Estimates, from a fitted model

# ML-estimated average atomic volume [Å³/atom]; ML-estimated total thermal conductivity [W m⁻¹ K⁻¹]; ML-estimated isotropic shear modulus [GPa]; ML-estimated bulk modulus [GPa]; ML-estimated Debye temperature [K]
Cr3Ag6Te4O20: 12.40 2.35 45.5 120 340
TaNi₂O₂ (Pnma): 10.94 7.3 78 203 350
BaNi₂Sb₉: 25.9 11.9 33.3 67 230
ErLu₃S₆: 23.0 2.08 35.3 76 260
Br₈C₁₅Co₂I₂O: 23.2 2.07 5.3 10.7 150
BaB2H5C6O6: 11.31 2.26 11.7 21.6 310
Sr₀.₉₉Ca₀.₀₁BaTi₂N₄: 15.30 4.50 51 108 400
Ba₃RuO₅Cl₂: 20.4 1.66 19.8 52 230